formula  space group  case  functional  remark  (-1/0) defect level above the top of the valence band [eV]
Cd$_7$P$_{10}$  #43  phosphorus vacancy  ML-r²SCAN with HSE06 band edges  further charges may be stable  1.23
Ga$_2$Sn(BO$_3$)$_2$F$_2$  #141  nitrogen incorporated on the oxygen sublattice  ML-r²SCAN with HSE06 band edges  further charges may be stable  1.86
LiCuO  #139  nitrogen incorporated on the oxygen sublattice  ML-hybrid DFT (HSE06)  further charges may be stable  0.88
AgBi$_2$InS$_5$  #36  magnesium incorporated on the indium sublattice  ML-r²SCAN with HSE06 band edges  further charges may be stable  0.04
Ba$_2$MnNpS$_6$  #12  potassium incorporated on the barium sublattice  ML-r²SCAN+rVV10 with HSE06 band edges  further charges may be stable  0.08
Cs3IO5  Cmcm  Sr on Cs's site  ML-r²SCAN with HSE06 band edges  further charges may be stable  3.09
Cs$_2$LiFe$_3$F$_{12}$  #166  fluorine vacancy  ML-DD-RSH-CAM  further charges may be stable  7.59
Be$_2$SeS  #33  selenium vacancy  ML-hybrid DFT (HSE06)  further charges may be stable  3.46